| formula | symmetry | case | theory | remark | trap level E_t − E_v (0/+1) [eV] |
|---|---|---|---|---|---|
| InVO4 | P2/c | Mg on In's site | ML-DD-RSH-CAM | further charges may be stable | 1.01 |
| CsSnSe3 | P-1, No. 2 | H at an interstitial site (H(i)) | ML-r2SCAN+rVV10 with HSE06 band edges | further charges may be stable | 1.42 |
| Y2Zr2O4NI3 | P21/m | Hf on Y's site | ML-HSE06 hybrid DFT | further charges may be stable | 2.67 |
| AgMn2AlSe4 | I-42m | Mn on Ag's site | ML-HSE06 hybrid DFT | further charges may be stable | 2.36 |
| Bi2GeO5 | Cmc21 | Ge vacancy | ML-HSE06 hybrid DFT | further charges may be stable | 1.02 |
| BeS | Fm-3m, No. 225 | Be self-interstitial (Be(i)) | ML-DD-RSH-CAM | further charges may be stable | 2.71 |
| GeSe2 | P21/c, No. 14 | As substitutional on Ge (AsGe) | ML-r2SCAN+rVV10 with HSE06 band edges | further charges may be stable | 1.14 |
| Bi3InSn2Se8 | C2/m, No. 12 | Ag substitutional on Sn (AgSn) | ML-r2SCAN+rVV10 with HSE06 band edges | further charges may be stable | 0.10 |
| SrS2O7 | P-1, No. 2 | Y substitutional on O (YO) | ML-HSE06 hybrid DFT | further charges may be stable | 3.83 |
| Ra2Ti4O9F2 | C2/m, No. 12 | Nb substitutional on Ti (NbTi) | ML-HSE06 hybrid DFT | further charges may be stable | 3.70 |
| BaSb2 | P21/c, No. 14 | H at an interstitial site (H(i)) | ML-r2SCAN with HSE06 band edges | further charges may be stable | 0.50 |
| Sr2WO4S | P-1 | C on O's site | ML-HSE06 hybrid DFT | further charges may be stable | 1.37 |
| As2Se3 | R3c, No. 161 | As on the Se site (AsSe) | ML-DD-RSH-CAM | further charges may be stable | 0.54 |
| KLiTe | Pnma, No. 62 | Te self-interstitial (Te(i)) | ML-r2SCAN+rVV10 with HSE06 band edges | further charges may be stable | 0.44 |
| C20H14S2 | P-1, No. 2 | S-site vacancy (VS) | ML-HSE06 hybrid DFT | further charges may be stable | 0.11 |
| BaLa2(SeO3)4 | P-1 | Ba on La's site | ML-DD-RSH-CAM | further charges may be stable | 1.24 |